Predictions of a model fitted to DFT for real and hypothetical materials (not calculations).

Calculations on Al2Co8Sn3Au (P6_3/mmc) with ML-r2SCAN meta-GGA yield a predicted band gap of 0.00 eV.